These calculated values have been blurred a little, so none is exact.

The approximate DFT (r2SCAN) prediction for the relative energy of the most stable configuration found at 4.56 Å separation (q = +1, closest pair set to zero) of Li on Zn's site next to Si on Zn's site in wurtzite ZnO (P63mc) is about 0.38 eV.
If you need the impurity segregation energy from the bulk for silicon contacted by amorphous Ti0.50Si0.50 (sample 10) with P in place of Si at site 2 of plane 3 (4 neighboring Si atoms), approximate r²SCAN (VASP, relaxed) gives 0.01 eV.
Note that the approximate r²SCAN+rVV10 work of separation for Ag2GeS3 (010) covered by lead selenide (100) is 0.8 J/m^2.
Next is the complex formed by fluorine substituting for oxygen and aluminum substituting for titanium in rutile (titanium dioxide) (remark: sensitive to the host's soft mode), where approximate DFT (r2SCAN) puts the pair binding energy for (Al(Ti)–F(O)) (q = 0) formed from Al(Ti) (q = -1) + F(O) (q = +1) (positive = bound) at about 0.16 eV.
Applied to B replacing Al, Ga or In at the interface of In0.5Al0.5P grown on (001) In0.5Ga0.5P (1.55×10¹⁴ per cm²), approximate hybrid DFT (HSE06) gives the band offset shift (In0.5Al0.5P − In0.5Ga0.5P) as about 0.00 eV.
Method: approximate DFT (r2SCAN); property: relative energy of the most stable configuration found at 3.84 Å separation (q = -3, closest pair set to zero); structure: the complex formed by nitrogen substituting for oxygen and carbon substituting for oxygen in HZO (Pc, an ordered alloy) (remark: a level of C_O–N_O may be missing); value: about -0.14 eV.
Approximate hybrid DFT (HSE06) puts the ΔE_seg (bulk Ge → interface) for substitutional Zn on Ge or Si sites at the Ge/Si0.25Ge0.75(001) interface (1.59×10¹⁴ per cm²) (remark: the alloy is an ordered stand-in) at about 0.07 eV.
The entry for diffusion of interstitial tantalum in β-gallium oxide (C2/m, charge state +3) (remark: In r2SCAN a form with the displaced host atom further from the guest, or the host further rearranged, lies up to 0.5 eV below the lowest compact form) records the approximate hybrid DFT (HSE06) [0 0 1] migration barrier as about 1.5 eV.
Question: For a native oxygen interstitial in cubic yttrium oxide (Ia-3), what is the metastable acceptor ionization energy (-/0) in approximate DFT (r2SCAN)? Answer: about 1.67 eV.
